Properties predicted by machine learning for materials that may not exist (not first-principles results).

With ML-r2SCAN+rVV10, we obtain for amorphous Te85Si15 (remark: a learned potential made the glass) a ΔE_f of 0.1 eV/atom.
Calculations on the neutral point defect V_C in Zr4Ta2C5 (space group C2/m) (C-rich) with ML-r2SCAN yield a formation energy of 2.0 eV.
Calculations on Ba3ZnAg3PtF18 (space group P21/m) with ML-r2SCAN yield an ion-clamped dielectric constant (r²SCAN) of 3.4.
Calculations on an YZn contact to aluminum arsenide (110) with ML-r2SCAN yield an energy per unit interface area of -0.7 J m⁻².
With ML-PBEsol, we obtain for a (10-10)-oriented surface of Au4Ga2Sn5 (space group P-6) a surface energy of 0.6 J m⁻².
With ML-r2SCAN, we obtain for Sr4YAl6GaP8 (space group P1) an E_form of -1.0 eV/atom.
Calculations on CdInCu3Ge2Se8 (space group I-4) (at 300 K) with ML-r2SCAN yield a κ_L (isotopically pure) of 3 W/(m K).
With ML-r2SCAN, we obtain for Rh and Mg on each other's sites in YRhMg (space group Pnma) (charge: 0) a site-exchange energy for two neighboring atoms of 1.9 eV.
Calculations on a tin contact to SiGe(110) with ML-r2SCAN with HSE06 band edges (remark: this method failed a lab check) yield an electron injection barrier of 0.8 eV.
Calculations on MgPd (space group Pm-3m) with ML-r2SCAN yield an average linear thermal expansion coefficient at 300 K of 16 ×10⁻⁶ K⁻¹.
With ML-r2SCAN, we obtain for Ho5ZnIr5 (space group I4mm) (remark: 4f levels left out) an estimated electronic band gap of 0.0 eV.
Calculations on MnCoSi on SiGe(001) with ML-r2SCAN yield an energy per unit interface area of 2.5 J m⁻².
Calculations on the point defect O_N in Zr3N4 (trizirconium tetranitride) (space group Pnma) with ML-r2SCAN with HSE06 band edges (remark: further charges may be stable) yield a donor level (+/0) above E_v of 2.0 eV.
With ML-r2SCAN+rVV10 with HSE06 band edges, we obtain for cubic argon(100) deposited on tetragonal copper gallium diselenide (101), lattice match 2 a valence band offset of the film with respect to the substrate of -5.5 eV.
Calculations on Mn3RhS6 (space group R-3) with ML-HSE06 yield an estimated electronic band gap of 0.0 eV.
With ML-r2SCAN, we obtain for CsBaP (space group P63/mmc) a static k value of 24.
Calculations on BaY2CoO5 (space group Imm2) with ML-r2SCAN+U yield an E_form of -3.1 eV/atom.
Calculations on a (100)-oriented surface of Gd3Sc3AlInO12 (space group P-1) with ML-r2SCAN yield a surface energy of 1.3 J m⁻².
With ML-r2SCAN+rVV10, we obtain for amorphous Si63Ti22Y15 oxide (remark: a learned potential made the glass) a mass density of 3.0 g/cc.
With ML-r2SCAN+rVV10, we obtain for Fm-3m Ag(111) on I4/mmm MoSi2(110) (remark: this method failed a lab check) a W_sep of 2.2 J m⁻².
With ML-r2SCAN+rVV10, we obtain for Sr2PtH5 (space group I4mm) a modulus of elasticity in shear of 27 GPa.
Calculations on Cs6Br4O (space group R-3c) with ML-r2SCAN and r2SCAN+rVV10 yield an ε_∞ of 2.8.
With ML-r2SCAN, we obtain for TiCu deposited on amorphous hafnium oxide (remark: a learned potential made the glass; this method failed a lab check) an effective work function (EWF) of 3.7 eV.
Calculations on the nickel monoaluminide (110)–bixbyite-structured indium oxide (110) interface with ML-r2SCAN+rVV10 (remark: this method failed a lab check) yield a W_sep of 1.9 J m⁻².
With ML-r2SCAN, we obtain for BaAu10P6 (space group Cmce) an estimated electronic band gap of 0.0 eV.
With ML-r2SCAN+U, we obtain for CaMg6NiO8 (space group P4/mmm) an E_form of -2.8 eV/atom.
With ML-r2SCAN+rVV10, we obtain for Tl6In2Si3GeS16 (space group P3) an E_form of -0.6 eV/atom.
With ML-r2SCAN, we obtain for TiZn5Au6 (space group Immm) a plasma frequency ω_p of 4.6 eV.
With ML-r2SCAN, we obtain for AcSi3Sb2Te3 (space group P4/nmm) (remark: without LO-TO splitting) an ω_max(Γ) of 386 1/cm.
With ML-r2SCAN+rVV10 with HSE06 band edges, we obtain for B3 beryllium telluride (110) with a cubic Co2MnSi(111) overlayer (remark: this method failed a lab check) an electron injection barrier of 1.3 eV.
Calculations on amorphous HfO2-TeO2 (25 mol% TeO2, balance HfO2) with ML-r2SCAN (remark: a learned potential made the glass) yield a static dielectric constant of 18.
Calculations on amorphous Al41Si24La23Ca12 oxynitride with 8% N with ML-r2SCAN (remark: a learned potential made the glass) yield a static dielectric constant of 12.